ordered Ba₀.₅Sr₀.₅Ag (P4/mmm) | ML-DFT-r2SCAN | reflectance (λ = 550 nm): 40 %
Nb₄Ge₂CS (Pbcm) | ML-r²SCAN+rVV10 | reflectance (λ = 550 nm): 51 %
Eu2PtIn2 (P4/mbm) | ML-DFT-r2SCAN | reflectance (λ = 550 nm): 50 %
TmRhP4 (Pbam) | ML-DFT-r2SCAN | reflectance (λ = 550 nm): 44 %
Ca₅Zn₃NiSnAu₅ (Pm) | ML-DFT-r2SCAN | reflectance (λ = 550 nm): 60 %
Ba₁₈ZnSi₉Ge₃ (Pm) | ML-DFT-r2SCAN | reflectance (λ = 550 nm): 42 %
VSi₃Rh₃Se₂ (Imm2) | ML-DFT-r2SCAN | reflectance (λ = 550 nm): 46 %
ordered MgZr₆In₁.₅Ga₀.₅Bi (P4/mmm) | ML-DFT-r2SCAN | reflectance (λ = 550 nm): 52 %
Y₄BiSbTe₂ (P2/m) | ML-r²SCAN+rVV10 | reflectance (λ = 550 nm): 31 %
Ti₄NbC (C2/c) | ML-DFT-r2SCAN | reflectance (λ = 550 nm): 53 %
Y4SrAg5 (P4/mmm) | ML-DFT-r2SCAN | reflectance (λ = 550 nm): 38 %
Ca₂Cr₁₂GeRh₉ (Pmmn) | ML-DFT-r2SCAN | reflectance (λ = 550 nm): 56 %
Ag₄Au₅Mg (P4/mmm) | ML-DFT-r2SCAN | reflectance (λ = 550 nm): 83 %
La₂RhAl₃Ge₄ (P4̄m2) | ML-DFT-r2SCAN | reflectance (λ = 550 nm): 57 %
In₂IrPt (P4/mmm) | ML-DFT-r2SCAN | reflectance (λ = 550 nm): 49 %
Y₅Bi₃Ga (P6₃/mcm) | ML-DFT-r2SCAN | reflectance (λ = 550 nm): 43 %